Compound; Space group; Theory; Estimated E_g^dir [eV]
cubic Sr2MgWO6; -; ML-GW (G0W0@r2SCAN); 5.0
HgZrF6; Fm-3m; ML-hybrid DFT (HSE06); 6.2
Sb3O4F; P2/c; ML-DFT (r2SCAN); 3.3
LiRbSrBr4; Imma, no. 74; ML-r2SCAN+rVV10; 4.9
Ca2FeAl2Ge3O12(OH); P21/m, no. 11; ML-hybrid DFT (HSE06); 3.8
K2Pb3Cl8; C2/m; ML-r2SCAN+rVV10; 4.1
PtNbO4; P21212, no. 18; ML-DFT (r2SCAN); 0.7
Na4RuO5; C2/c, no. 15; ML-hybrid DFT (HSE06); 2.0